Estimates, from a fitted model

Columns: ML-estimated Debye temperature θ_D [K]; ML-estimated thermal conductivity k [W/(m K)]
scandium gallium nitride ScGaN<sub>2</sub> is 596, 15
BeTeP (P2<sub>1</sub>/c, No. 14) is 320, 10
Ta<sub>5</sub>SiC<sub>2</sub> is 408, 21
LaSr<sub>0.56</sub>Ba<sub>0.44</sub>NiO<sub>4</sub> is 372, 3.2
strontium silver tin selenide SrAg<sub>2</sub>SnSe<sub>4</sub> is 164, 0.49
magnesium lead oxide Mg<sub>2</sub>PbO<sub>4</sub> is 440, 5.7
Ta<sub>0.85</sub>Ni<sub>0.7</sub>Ge<sub>0.3</sub>Sb is 298, 4.7
copper thallium tantalum sulfide Cu<sub>0.027</sub>Tl<sub>0.003</sub>TaS<sub>2</sub> is 243, 9